Rough figures, taken from calculations and perturbed at random

Formula, Space group, System, Theory, Remark, Result
baddeleyite-type HfO2, -, La substitutional on Hf next to a N substitutional on O, approximate hybrid DFT (HSE06), La_Hf–N_O(0) has rearranged away from the named sites; the host may rearrange around La_Hf–N_O(0), E(0/2−) - E_VBM 2.61 eV
corundum (Al2O3), -, Ge substitutional on Al next to H in an interstitial position, approximate hybrid DFT (HSE06), -, "binding energy ((Ge_Al-H_i)′′ from Ge_Al′ + H_i′, energy released on pairing) 0.69 eV"
3C-SiC, F-43m, C on Si's site next to C on Si's site, approximate hybrid DFT (HSE06), -, E(1+/0) - E_VBM 0.51 eV
α-quartz SiO2, P3_221, Al substitutional on Si next to an As substitutional on Si, approximate hybrid DFT (HSE06), -, "binding energy (E_F at midgap, energy released on pairing) 1.18 eV"
Si, -, substitutional In next to substitutional P, approximate hybrid DFT (HSE06), -, "binding energy ((In_Si-P_Si)^{×} from In_Si′ + P_Si^{•}, energy released on pairing) 1.3 eV"